Q: What does ML-r2SCAN+rVV10 give for amorphous La46Hf45Al9 oxynitride with 13% N (remark: a learned potential made the glass)?
A: The density is 7.4 g/cm³.